Rough figures, taken from calculations and perturbed at random

monoclinic HfO2 (P21/c), Ca on Hf's site next to Lu on Hf's site by approximate hybrid DFT (HSE06) (remark: the host may rearrange around Ca_Hf–Lu_Hf(+2); the host may rearrange around Ca_Hf(0)) → binding energy of the complex for Ca_Hf^{0} + Lu_Hf^{+} + h⁺ → (Ca_Hf-Lu_Hf)^{2+} (positive means attraction) 1.24 eV